crystal  theory  remark  modulus of elasticity in tension [GPa]
amorphous Sb21Pb9Te70  ML-r²SCAN+rVV10  a learned potential made the glass  21.2
amorphous N-Al (45 at.% Al, balance N, 2.725 g/cc)  ML-r²SCAN+rVV10  a learned potential made the glass  307
amorphous Se-Ge-Sn (15 at.% Ge and 10 at.% Sn, balance Se)  ML-r²SCAN+rVV10  a learned potential made the glass  15.0
amorphous Se-Bi-Sb (42 at.% Bi and 6 at.% Sb, balance Se)  ML-r²SCAN+rVV10  a learned potential made the glass  24.2